ML-r²SCAN+U predicts that InTi3O8 [P1] has an A^U of 0.70.
ML-r2SCAN gives Pd2Mg2Sc [C2/m] an A^U of 2.23.
ML-r2SCAN predicts that Co2Fe5NbMnSc [R-3] has an A^U of 0.33.
ML-r2SCAN gives Ca3Hf5C5O3 [P4/mmm] an A^U of 0.104.
ML-r2SCAN gives Ca3Cu2CrMg3 [P-62m] an A^U of 0.66.
ML-r2SCAN predicts that Mn3Ti16Hf2Sb10 [Cmcm] has an A^U of 0.34.
ML-r2SCAN gives Ho9Tm3Mn5C15 [P-3m1] an A^U of 0.54.
ML-r2SCAN gives NiLaN2 [P-4m2] an A^U of 0.41.
ML-r2SCAN predicts that RhMo2N [R-3m] has an A^U of 0.38.
ML-r2SCAN predicts that Sr2AgP2O8 [C2/m] has an A^U of 2.15.
ML-r²SCAN+rVV10 gives AuCuCdGeS4 [I-4] an A^U of 0.90.
ML-r2SCAN predicts that YBa3 [P4/mmm] has an A^U of 1.67.